Surrogate-model predictions for real and hypothetical materials (not first-principles results).

monoclinic Ca2YMoO6 (space group P21/c) was studied in ML-r²SCAN+U, where its shear modulus equals 72 GPa.